Machine-learning estimates, not calculations

BiInO3 (010) [Pna2_1] on top of BaZrO3 (110) [Pm-3m] by ML-r²SCAN+rVV10 → ideal work of separation (W_sep) 2.58 J m-2
AgCl (110) [Fm-3m] on top of Ba3MgNb2O9 (0001) [P-3m1] by ML-r²SCAN+rVV10 → ideal work of separation (W_sep) 0.98 J m-2
Nb4N5 (100) [I4/m] on top of GaS (0001) [P6_3/mmc] by ML-r²SCAN+rVV10 (remark: this method failed a lab check: work of separation) → ideal work of separation (W_sep) 0.65 J m-2
SrNb4O6 (001) [P4/mmm] on top of BaTiO3 (110) [P4mm] by ML-r²SCAN+rVV10 (remark: this method failed a lab check: work of separation) → ideal work of separation (W_sep) 1.29 J m-2
HoRh (111) [Pm-3m] on top of FeAl3Si2 (110) [Pbcn] by ML-r²SCAN+rVV10 → ideal work of separation (W_sep) 3.75 J m-2
Im-3m V(100) on P21/c As2Se3(010) by ML-r²SCAN+rVV10 (remark: this method failed a lab check: work of separation) → ideal work of separation (W_sep) 3.67 J m-2
Fm-3m Pd(100) on Fm-3m GeTe(100) by ML-r²SCAN+rVV10 (remark: this method failed a lab check: work of separation) → ideal work of separation (W_sep) 2.85 J m-2
Ni3Se2 (01-12) [R32] on top of Sr3SiO (100) [Pnma] by ML-r²SCAN+rVV10 (remark: this method failed a lab check: work of separation) → ideal work of separation (W_sep) 1.55 J m-2